Estimates for ideal, clean interfaces

P63/mmc Nb2AlC(0001) on Cmcm ScGe(111) by ML-r²SCAN+rVV10 → work of separation W$_{sep}$ 3.64 J/m^2